BaNaAcTeO7 (space group C2/c) | ML-HSE06 | estimated energy gap 4.55 eV
RbNb3O8 (space group C2221) | ML-DD-r²SCANH with spin-orbit coupling | estimated energy gap 5.07 eV
K2Pd2Sb (space group R-3m) | ML-HSE06 | estimated energy gap 0.00 eV
Mg2Cd2As2Te (space group R-3m) | ML-HSE06+D3 | estimated energy gap 0.94 eV
HfGe13S28 (space group C2/c) | ML-HSE06 | estimated energy gap 2.55 eV
SrCuRuO5 (space group Pban) | ML-HSE06 | estimated energy gap 0.99 eV
LiMgAl3(NO2)F13 (space group R3m) | ML-HSE06 | estimated energy gap 4.99 eV
CsRb5B12O20Br2 (space group Pm) | ML-PBE0 | estimated energy gap 6.80 eV